# Values estimated by a neural network (not simulated directly)

Within ML-r²SCAN, Co₂₉Fe₂₆Ni₁₈B₂₇ glass (remark: a learned potential made the glass) is found to have a formation energy per atom of -0.03 eV/atom.
62ZnO·29SnO₂·9TeO₂ glass was studied in ML-r²SCAN+rVV10 (remark: a learned potential made the glass), where its formation energy per atom equals -1.65 eV/atom.
amorphous Ge24As21Se33S22 was studied in ML-r²SCAN+rVV10 (remark: a learned potential made the glass), where its formation energy per atom equals -0.14 eV/atom.
Within ML-r²SCAN+rVV10, Si₃₀Se₄₂S₂₈ glass (remark: a learned potential made the glass) is found to have a formation energy per atom of -0.45 eV/atom.
Within ML-r²SCAN+rVV10, amorphous Hf43Zr42Mg15 oxide (remark: a learned potential made the glass) is found to have a formation energy per atom of -3.61 eV/atom.
amorphous Ga64In23Sn13 oxide was studied in ML-r²SCAN+rVV10 (remark: a learned potential made the glass), where its formation energy per atom equals -1.91 eV/atom.
85.7ZrO₂·9.1Y₂O₃·5.1Nb₂O₅ glass was studied in ML-r²SCAN+rVV10 (remark: a learned potential made the glass), where its formation energy per atom equals -3.63 eV/atom.
25.4Al₂O₃·22.1B₂O₃·36.1SiO₂·16.4Y₂O₃ glass was studied in ML-r²SCAN+rVV10 (remark: a learned potential made the glass), where its formation energy per atom equals -3.13 eV/atom.
Within ML-r²SCAN+rVV10, amorphous As33Ge8Sb13Te46 (remark: a learned potential made the glass) is found to have a formation energy per atom of 0.08 eV/atom.
amorphous Zn57Mg20Si14Ga9 oxide was studied in ML-r²SCAN+rVV10 (remark: a learned potential made the glass), where its formation energy per atom equals -2.13 eV/atom.
Within ML-r²SCAN+rVV10, Si₀.₇₂Mg₀.₂₈O₀.₆₈₈N₀.₆₈₈ glass (remark: a learned potential made the glass) is found to have a formation energy per atom of -1.99 eV/atom.
Within ML-r²SCAN, W₅₉Ir₄₁ glass (remark: a learned potential made the glass) is found to have a formation energy per atom of 0.11 eV/atom.
amorphous Zn71Co29 oxide was studied in ML-r²SCAN+rVV10 (remark: a learned potential made the glass), where its formation energy per atom equals -1.57 eV/atom.
Within ML-r²SCAN+rVV10, 86.5SiO₂·8.1B₂O₃·5.4TiO₂ glass (remark: a learned potential made the glass) is found to have a formation energy per atom of -2.93 eV/atom.
Si₀.₈₆Ca₀.₁₄O₀.₈₇₃N₀.₆₅₈ glass was studied in ML-r²SCAN+rVV10 (remark: a learned potential made the glass), where its formation energy per atom equals -2.14 eV/atom.
Within ML-r²SCAN, Fe₆₂Zr₁₂B₂₆ glass (remark: a learned potential made the glass) is found to have a formation energy per atom of -0.06 eV/atom.